Approximate values from a learned model (not calculations)

Task: estimate the ML-r2SCAN meta-GGA result for AcLa3Ti5O16 in C2/m.
Answer: electronic part of the relative permittivity at the r²SCAN level 5.60

Task: estimate the ML-r2SCAN meta-GGA result for orthorhombic KTaN2 in Pna21, orthorhombic.
Answer: electronic part of the relative permittivity at the r²SCAN level 4.87